Surrogate-model predictions

formula, theory, remark, work of separation [J/m²]
La (111)/La2SiO5 (−101) (X1 oxyorthosilicate type), ML-predicted r2SCAN+rVV10, this method failed a lab check: a work of adhesion's change between two substrates, 1.22
Sr(001) on TaN(10−10) (tungsten carbide structure), ML-predicted r2SCAN+rVV10, "this method has passed no lab check, and failed one on pairs that react", 1.89
cubic Laves phase YRh2 (110)/cubic MgPd (110), ML-predicted r2SCAN+rVV10, -, 2.79
hexagonal YGa2 (10-11)/monoclinic Nb6C5 (110), ML-predicted r2SCAN+rVV10, -, 2.59
CuPd (110)/Sc2Si2O7 (110) (thortveitite type), ML-predicted r2SCAN+rVV10, this method failed a lab check: a work of adhesion's change between two substrates, 0.96
tetragonal TaRu (110)/hexagonal MoS2 (0001), ML-predicted r2SCAN+rVV10, this method failed a lab check: work of separation, 1.78
Pm-3m AuZn(110) on F-43m ZnTe(110), ML-predicted r2SCAN+rVV10, this method failed a lab check: work of separation, 0.78
P63/mmc Ti(10-11) on Pm-3m HoMg(110), ML-predicted r2SCAN+rVV10, -, 2.76
orthorhombic CaTi2O4 (001)/monoclinic Lu2WO6 (001), ML-predicted r2SCAN+rVV10, this method failed a lab check: work of separation, 2
TiSi2 (010) (Fddd)/cubic ScPd3 (111), ML-predicted r2SCAN+rVV10, -, 3.32
orthorhombic Gd3NbO7 (100)/B3 AlSb (110), ML-predicted r2SCAN+rVV10, -, 1.59
Pa-3 MgTe2(100) on Fm-3m MnS(100), ML-predicted r2SCAN+rVV10, -, 0.49
NaCl-type KI (110)/orthorhombic inverse perovskite Sr3SiO (100), ML-predicted r2SCAN+rVV10, -, 0.55
P63/mmc Nb2GaC(0001) on Pm-3m MgAu(100), ML-predicted r2SCAN+rVV10, -, 3.29
hexagonal SrPd5 (10-10)/tetragonal GeO2 (110), ML-predicted r2SCAN+rVV10, this method failed a lab check: work of separation, 1.65
hexagonal Be (10-11)/inverse perovskite Ti3AlN (100), ML-predicted r2SCAN+rVV10, -, 2.9